crystal	space group	system	method	remark	result
Ir1 Sr2 Zn1(10-11) surface	No. 160	-	ML-r2SCAN+rVV10	-	surface energy 0.61 J/m²
4H-SiC–B$_{0.6}$Si$_{0.4}$O$_{1.24}$N$_{0.31}$ interface	-	-	ML-r2SCAN with hybrid band edges	a learned potential made the glass; this method failed a lab check	electron barrier 3.38 eV
Ag	No. 194	dilute Fe solute	ML-DFT-r2SCAN	-	heat of solution from its element 1.22 eV
Mo4 N25 O25 Ru4 W12	No. 47	-	ML-r2SCAN+U	-	estimated band gap 0.00 eV
Td-WTe$_{2}$–1L antimonene interface	-	-	ML-r2SCAN+rVV10 with HSE06 band edges	this method failed a lab check	electron barrier 1.32 eV
Zr(0001) on VN(001) (rock salt structure)	-	-	ML-r2SCAN+rVV10	this method failed a lab check	work of separation 3.24 J/m²
monolayer GaTe on TiSe2	-	-	ML-r2SCAN+rVV10 with HSE06 band edges	this method failed a lab check	electron barrier 1.67 eV
Nd4Al2Te2Mo19S32	C2	(001) surface	ML-DFT-r2SCAN	-	surface energy 0.63 J/m²